Crystal & Space group & Method & E(next same-spin CB) − E(lowest CB) [eV] \\
\hline
Ag3Sr2MoO6 & C2/m & ML-r2SCAN+U & 0.11 \\
Y$_{4}$NiCr$_{3}$S$_{12}$ & P$\bar{1}$, #2 & ML-r2SCAN+U & 0.17 \\
Na$_{4}$FeS$_{4}$ & P4/mmm, #123 & ML-r2SCAN+rVV10 & 0.02 \\
YbFeTi$_{2}$O$_{7}$ & P$\bar{6}$2m, #189 & ML-r2SCAN+U & 0.00 \\
Dy$_{6}$MgZnCr$_{2}$S$_{14}$ & Immm, #71 & ML-r2SCAN & 0.05 \\
SrLaNiO$_{5}$ & P2$_{1}$/c, #14 & ML-r2SCAN+U & 0.00 \\
SrOsRhO$_{6}$ & P2$_{1}$/c, #14 & ML-r2SCAN+U & 0.01 \\
Cs2Cu2O3 & I41/amd & ML-r2SCAN & 0.01 \\